Machine-learning estimates, not calculations

Q: What does ML-r2SCAN+rVV10 give for Fm-3m SrCl2 (110) with a P213 PtAl (110) overlayer (remark: this method failed a lab check: work of separation)?
A: The work of separation is 0.87 J/m^2.

Task: estimate the ML-r2SCAN+rVV10 result for Fd-3m SrPd2 (100) with a Pnma ZrPtGe (001) overlayer.
Answer: work of separation 2.66 J/m^2

Task: estimate the ML-r2SCAN+rVV10 result for I41/amd LuVO4 (110) with a P-6m2 ZrTe (10-11) overlayer (remark: this method failed a lab check: work of separation).
Answer: work of separation 1.69 J/m^2

Q: What does ML-r2SCAN+rVV10 give for Fm-3m PbS (110) with a P63/mmc TaS2 (0001) overlayer (remark: this method failed a lab check: work of separation)?
A: The work of separation is 0.54 J/m^2.

Task: estimate the ML-r2SCAN+rVV10 result for P4mm BaTiO3 (110) with a Pm-3m ScF3 (110) overlayer.
Answer: work of separation 2.33 J/m^2

Task: estimate the ML-r2SCAN+rVV10 result for C2/m CuAl (001) with a P4/mbm Ta3B2 (110) overlayer.
Answer: work of separation 3.82 J/m^2

Q: What does ML-r2SCAN+rVV10 give for R3m NiS(11-20) on P4mm BaTiO3(110) (remark: this method failed a lab check: work of separation)?
A: The work of separation is 1.02 J/m^2.

Q: What does ML-r2SCAN+rVV10 give for P21/c As2S3 (010) with an I4/mmm Ba2SnO4 (001) overlayer?
A: The work of separation is 0.34 J/m^2.